A fitted model's guesses for known or invented materials.

| formula | functional | remark | work of separation [J/m²] |
|---|---|---|---|
| bilayer CuCl(OH) | ML-r2SCAN+rVV10 | this method failed a lab check | 0.449 |
| bilayer V₂Se | ML-r2SCAN+rVV10 | this method failed a lab check | 0.489 |
| bilayer LuSeBr | ML-r2SCAN+rVV10 | this method failed a lab check | 0.224 |
| bilayer InSiS₃ | ML-r2SCAN+rVV10 | this method failed a lab check | 0.242 |